formula	space group	functional	ε″ (interband, 0.75 eV)
BaY4Co3Ni8Sn2	P-6	ML-r²SCAN	45